Machine-learning estimates, not calculations

the NiSb(0001) [P6<sub>3</sub>/mmc]/Nb<sub>4</sub>O<sub>5</sub>(101) [P4<sub>2</sub>/nmc] interface was studied in estimated r2SCAN+rVV10, where its W<sub>sep</sub> equals 2.62 J m⁻². Within estimated r2SCAN+rVV10, the SmSI(0001) [R-3m]/TeO<sub>2</sub>(110) [P4<sub>1</sub>2<sub>1</sub>2] interface is found to have a W<sub>sep</sub> of 0.18 J m⁻². the TaB(010) [Cmcm]/SrZnO<sub>2</sub>(100) [Pnma] interface was studied in estimated r2SCAN+rVV10 (remark: this method failed a lab check: work of separation), where its W<sub>sep</sub> equals 2.22 J m⁻². Fm-3m Rh2P(111) on F-43m ZnS(111)B was studied in estimated r2SCAN+rVV10 (remark: this method failed a lab check: work of separation), where its W<sub>sep</sub> equals 1.71 J m⁻². Sr(001) on MoN(10−11) (δ-MoN structure) was studied in estimated r2SCAN+rVV10 (remark: this method has passed no lab check, and failed one on pairs that react), where its W<sub>sep</sub> equals 1.92 J m⁻². Within estimated r2SCAN+rVV10, the Ru<sub>5</sub>Si<sub>3</sub>(010) [Pbam]/AgCuS(110) [Cmcm] interface (remark: this method failed a lab check: work of separation) is found to have a W<sub>sep</sub> of 2.46 J m⁻². Within estimated r2SCAN+rVV10, the TiAl(001) [P4/mmm]/Co<sub>2</sub>MnAl(100) [Fm-3m] interface is found to have a W<sub>sep</sub> of 5.73 J m⁻². Within estimated r2SCAN+rVV10, a cubic RhSi (100)/cubic K2PtCl6 (100) junction (remark: this method failed a lab check: work of separation) is found to have a W<sub>sep</sub> of 0.44 J m⁻². Within estimated r2SCAN+rVV10, Pm-3m LaMg(110) on P6/mmm YB2(11-20) is found to have a W<sub>sep</sub> of 2.81 J m⁻². P4/nmm TaMoN(001) on Pm-3m NbRh3(100) was studied in estimated r2SCAN+rVV10, where its W<sub>sep</sub> equals 2.81 J m⁻². Within estimated r2SCAN+rVV10, the Pd<sub>3</sub>P<sub>2</sub>S<sub>8</sub>(0001) [P-3m1]/BN(0001) [P6<sub>3</sub>/mmc] interface is found to have a W<sub>sep</sub> of 0.15 J m⁻². P-6m2 InSe(0001) on F-43m AlP(111)A was studied in estimated r2SCAN+rVV10, where its W<sub>sep</sub> equals 0.44 J m⁻².